| Crystal | Symmetry | System | Theory | Remark | E_vac − E_VBM [eV] |
|---|---|---|---|---|---|
| AgRuF6 | P-1 | (10-1) surface, from the bulk band edges | ML-r2SCAN | - | 7.9 |
| MgSiO₃(111) surface | C2/c, monoclinic | from the bulk band edges | ML-HSE06 | - | 8.1 |
| pyrochlore Ru₂Er₂O₇(331) surface | - | from the bulk band edges | ML-r2SCAN | 4f levels left out | 4.7 |
| CdGeB₈Se₁₄(130) surface | P4/m, tetragonal | from the bulk band edges | ML-r2SCAN | - | 5.6 |
| MnGeF6 | P21/c | (010) surface, from the bulk band edges | ML-r2SCAN+U | - | 8.2 |
| Li₃PSe₄(100) surface | I4̄3m, cubic | from the bulk band edges | ML-HSE06 | - | 6.3 |
| Cd₄CsP₃(102) surface | P4/mmm, tetragonal | from the bulk band edges | ML-r2SCAN+rVV10 | - | 4.0 |
| PF₃(210) surface | Pnma, orthorhombic | from the bulk band edges | ML-r2SCAN | - | 8.0 |
| AuGeP(001) surface | C2, monoclinic | from the bulk band edges | ML-r2SCAN | - | 4.7 |
| ZnMgBaS₃(110) surface | Pmn2₁, orthorhombic | from the bulk band edges | ML-HSE06 | - | 5.8 |
| SrRh₂P₄O₁₄(010) surface | P1̄, triclinic | from the bulk band edges | ML-HSE06 | - | 6.5 |
| RhMgF₅(001) surface | C2/c, monoclinic | from the bulk band edges | ML-r2SCAN | - | 7.7 |
| Li2RhSiS4 | Pmn21 | (110) surface, from the bulk band edges | ML-r2SCAN | - | 4.9 |
| MoZr₃N₆(111) surface | Ia3̄, cubic | from the bulk band edges | ML-r2SCAN | - | 5.4 |
| AgAs₃O₈(100) surface | P2₁/m, monoclinic | from the bulk band edges | ML-HSE06 | - | 7.3 |
| Cs3LaAc2Te6 | C2/m | (31-2) surface, from the bulk band edges | ML-r2SCAN+rVV10 | - | 4.6 |
| Ba₂B₂O₅(100) surface | P2₁/c, monoclinic | from the bulk band edges | ML-HSE06 | - | 5.4 |
| SnBeF₆(112̄3) surface | R3̄, rhombohedral | from the bulk band edges | ML-HSE06 | - | 12.1 |
| IrSnCuS₄(011) surface | Imma, orthorhombic | from the bulk band edges | ML-r2SCAN | - | 5.0 |
| Dy₂SiO₄CN₂(012̄) surface | P1̄, triclinic | from the bulk band edges | ML-HSE06 | 4f levels left out | 7.0 |
| Lu₂Te₃(0001) surface | R3̄m, rhombohedral | from the bulk band edges | ML-r2SCAN | - | 5.8 |
| Tl₅ErLa₂Se₇(101̄4) surface | R3̄m, rhombohedral | from the bulk band edges | ML-r2SCAN+rVV10 | 4f levels left out | 4.1 |
| Ga₂Ca₃As₂S₂(0001) surface | R3̄m, rhombohedral | from the bulk band edges | ML-HSE06 | - | 4.7 |
| ZrCrAgSe₄(110) surface | Imma, orthorhombic | from the bulk band edges | ML-r2SCAN | - | 5.4 |
| HfY₂CaSe₆(010) surface | Fdd2, orthorhombic | from the bulk band edges | ML-r2SCAN+rVV10 | - | 5.8 |
| BiXeF₉(103) surface | P1̄, triclinic | from the bulk band edges | ML-r2SCAN+rVV10 | - | 9.9 |
| Ti₂K₆O₇(101̄) surface | P2₁/c, monoclinic | from the bulk band edges | ML-HSE06 | - | 4.8 |
| Li₃In₂P₃O₁₂(010) surface | C2/c, monoclinic | from the bulk band edges | ML-r2SCAN | - | 7.8 |
| TiLuLaBaO₆(201) surface | Pc, monoclinic | from the bulk band edges | ML-r2SCAN | - | 5.6 |
| Zr₂Sc₂O₇(111) surface | C2/m, monoclinic | from the bulk band edges | ML-HSE06 | - | 7.4 |
| TlSbO3 | P21/m | (10-1) surface, from the bulk band edges | ML-r2SCAN | - | 5.7 |
| Wadsley–Roth Nb₉O₂₅P(120) surface | I4̄, tetragonal | from the bulk band edges | ML-r2SCAN | - | 8.3 |